1. Ce8Y8Zr21N40 (R-3m): ML-DFT (r2SCAN) shear modulus of elasticity 128 GPa
2. Sr2Mg2TiZn2Au2 (Cm): ML-DFT (r2SCAN) plasma energy ħω_p 2.75 eV
3. C2H8Br3CuNO (P-1, No. 2): ML-r²SCAN+rVV10 (remark: without LO-TO splitting) highest Γ-point phonon frequency 3667 1/cm
4. β-AlIn0.25Ga0.75O3/β-Al1.5In0.25Ga0.25O3 heterostructure, pseudomorphic on β-Ga2O3(−201): an ML model of a dielectric-dependent hybrid with spin–orbit coupling (remark: this method failed a lab check) conduction band step from β-AlIn0.25Ga0.75O3 to β-Al1.5In0.25Ga0.25O3 0.38 eV
5. CaTi(CrO4)3 (R3c, No. 161): ML-DFT (r2SCAN) εs 14.1
6. Ti5Ge3/diamond(100) interface: ML-DFT (r2SCAN) γ_int 3.43 J m⁻²
7. Li2MgSnSe4 (P1, No. 1): ML-r²SCAN+rVV10 average lattice thermal conductivity κL at 300 K without isotope scattering (Boltzmann transport equation, r2SCAN) 4.8 W m⁻¹ K⁻¹
8. CaMo2O7 (P21), P on Mo's site: an ML model of the study of a defect (r²SCAN, against HSE06's band edges) (remark: further charges may be stable) defect formation energy at mid-gap under the most favorable growth conditions 1.39 eV
9. chalcopyrite ZnSiSb2, (101) surface: an ML model of the study of adsorption in HSE06+D4 (starting from r²SCAN's structures) HSE06-D4 Ead of S -0.96 eV
10. Mg6PdAu5 (Immm), (100) surface: ML-RPBE hydrogen adsorption energy calculated with the RPBE functional -0.01 eV
11. glassy Nb-Zr-Al-O (cation ratio Nb:Zr:Al = 47:38:15): ML-r²SCAN+rVV10 (remark: a learned potential made the glass) energy of formation -3.18 eV per atom
12. cerium monoxide (P-62m, No. 189): ML-DFT (r2SCAN) ρ(300 K) 38.8 μΩ cm